orthorhombic LaNiAg2Pd (Imm2, orthorhombic) by ML-DFT-r2SCAN => shear modulus of elasticity 25.7 GPa
orthorhombic Ti3VGa4 (Imm2, orthorhombic) by ML-DFT-r2SCAN => shear modulus of elasticity 74 GPa
tetragonal BaTi4O8 (I4/m, tetragonal) by ML-r²SCAN+U => shear modulus of elasticity 60 GPa
monoclinic Li2Al(SeO4)F3 (Pc, monoclinic) by ML-r²SCAN+U => shear modulus of elasticity 47.8 GPa
rhombohedral ordered K0.25Na1.75GeO3 (R3, rhombohedral) by ML-DFT-r2SCAN => shear modulus of elasticity 27.5 GPa
monoclinic NbBi2Sb (Cm, monoclinic) by ML-r²SCAN+rVV10 => shear modulus of elasticity 25.5 GPa
Nd3Y9Si3B (Amm2) by ML-r²SCAN+D4 => shear modulus of elasticity 34.7 GPa
Ba2Al6Ag9Au5 (P3m1) by ML-DFT-r2SCAN => shear modulus of elasticity 25.6 GPa
tetragonal Na5PrW4O16 (I4_1/a, tetragonal) by ML-DFT-r2SCAN => shear modulus of elasticity 21.3 GPa
triclinic Sn17O18 (P-1, triclinic) by ML-r²SCAN+U => shear modulus of elasticity 18.4 GPa
rhombohedral Cs4NaSnWO3F9 (R3m, rhombohedral) by ML-DFT-r2SCAN => shear modulus of elasticity 14.6 GPa
monoclinic ordered YSc2Se0.5S2.5 (C2/m, monoclinic) by ML-DFT-r2SCAN => shear modulus of elasticity 53 GPa
Mn5B18W10 (F-43m) by ML-DFT-r2SCAN => shear modulus of elasticity 199 GPa
monoclinic NiAu3Ga4 (C2/m, monoclinic) by ML-DFT-r2SCAN => shear modulus of elasticity 26.3 GPa
Ce2US6 (Immm) by ML-r²SCAN+rVV10 => shear modulus of elasticity 39.1 GPa
CoRh3Al10 (P63/mmc) by ML-DFT-r2SCAN => shear modulus of elasticity 84 GPa
orthorhombic Sc7Cr7IrRhC16N16 (Amm2, orthorhombic) by ML-DFT-r2SCAN => shear modulus of elasticity 82 GPa
tetragonal Pd12Pt3Cu (P4/mmm, tetragonal) by ML-DFT-r2SCAN => shear modulus of elasticity 58 GPa
tetragonal CePd2Si3 (I4/mmm, tetragonal) by ML-DFT-PBEsol => shear modulus of elasticity 62 GPa
IrPtSi2 (Pcca) by ML-DFT-r2SCAN => shear modulus of elasticity 103 GPa
orthorhombic Yb3BiThTaHO3 (Pmm2, orthorhombic) by ML-DFT-r2SCAN => shear modulus of elasticity 48.1 GPa
orthorhombic ScAl16N17 (Cmc2_1, orthorhombic) by ML-DFT-r2SCAN => shear modulus of elasticity 121 GPa
monoclinic K2AgHg (P2_1/m, monoclinic) by ML-DFT-r2SCAN => shear modulus of elasticity 6.1 GPa
monoclinic RuReCN3 (P2_1, monoclinic) by ML-DFT-r2SCAN => shear modulus of elasticity 202 GPa